Estimates, from a fitted model

For Y3Hf5N8 (R-3m), the room-temperature ML-estimated out-of-plane lattice constant is 1.56 nm.
> what's the room-temperature ML-estimated lattice parameter c of P42/mnm TiAlVO6?
3.562 Å
> what's the room-temperature ML-estimated lattice constant c of lanthanum sodium titanium selenide (LaNaTi₂Se₆) (R3̄c, No. 167)?
14.27 Å